Surrogate-model predictions for real and hypothetical materials (not first-principles results):

orthorhombic Dy4GaO2 [Cmcm, orthorhombic] / ML-r2SCAN meta-GGA / density 9 g/cm³